Throughout this document, values are a machine-learned model's estimates of what the named functional would produce, not calculations or measurements. Some random noise has been added.

Question: For the Mn–H complex (Mnᵢ–H_O) in rhombohedral perovskite LaAlO₃, what is the complex binding energy (neutral pair from neutral constituents, positive = bound) in surrogate DFT-HSE06? Answer: 3.5 eV.
The surrogate DFT-HSE06 data give the binding energy (positive if they attract) (between neutral defects) for interstitial Mo next to interstitial Ti in ceria (CeO2) (Fm-3m) as 0.52 eV.
The surrogate DFT-r2SCAN number for the solute segregation energy (energy with the dopant at its preferred interface site less that with it in the semiconductor) of Fe at an interstitial site at the interface of V₄As₃ (relaxed from COD 1527137) on Si(111) (remark: an idealized interface) is -1.96 eV.
For a complex of Sb at the Ge position and the Mn interstitial in zinc blende Si0.5Ge0.5 (ordered alloy phase), surrogate DFT-HSE06 gives the binding energy (positive if they attract) (between neutral defects) as about 0.3 eV.
The surrogate DFT-HSE06 value of the binding energy (positive if they attract) (between neutral defects) for Sc on Ge's site next to interstitial Fe in zinc-blende SiGe (F-43m, an ordered alloy) is 2.2 eV.
In the surrogate DFT-HSE06 description of interstitial Zn added to the P4V cluster in diamond-cubic Ge (Fd-3m) (remark: all defects neutral), the incremental interstitial binding energy is about 4.1 eV.
For Ag on Zn's site next to Bi on Zn's site in zinc-blende ZnS (F-43m), surrogate DFT-HSE06 gives the binding energy (positive if they attract) (between neutral defects) as about 3.3 eV.
Question: For Mo₃Si on Ge(001) with a substitutional Al atom at the interface (remark: an idealized interface), what is the dopant segregation energy (positive if the dopant prefers the semiconductor interior to every interface site) in surrogate DFT-r2SCAN? Answer: -1.10 eV.
The surrogate DFT-r2SCAN number for the segregation energy per atom (most stable interface position minus a position inside the semiconductor) of an interface between La₄Rh₃ and Si(111) containing Se on a host lattice site (remark: an idealized interface) is -2.32 eV.
The surrogate DFT-HSE06 data give the total binding energy (energy released on assembling the neutral cluster from isolated neutral defects) for a complex of one vacancy and two Be and one S on adjoining lattice sites in diamond cubic Si as 5.8 eV.
The separation energy per unit area (after relaxation, impurity kept on the side that minimizes the energy) that surrogate r2SCAN+rVV10 assigns to Zn(0001) on Ta₂C(011̄2) with an amount of N equivalent to 0.13 ML between them (remark: this method has passed no lab check, and failed one on pairs that react) is 2.4 J m-2.
Going by surrogate DFT-HSE06, the binding energy (positive if they attract) (between neutral defects) for the Li_Si–As_N center in β-Si₃N₄ (P6₃/m) should be 4.0 eV.
The binding energy of the complex (neutral pair from neutral constituents, isolated defects minus complex) that surrogate DFT-HSE06 assigns to Se on Ge's site next to interstitial O in zinc-blende SiGe (F-43m, an ordered alloy) is 1.0 eV.
For a bismuth–gold defect pair (Bi<sub>N</sub>–Au<sub>B</sub>) in c-BN, the association energy (neutral pair from neutral constituents, positive means attraction) expected from surrogate DFT-HSE06 is 0.81 eV.
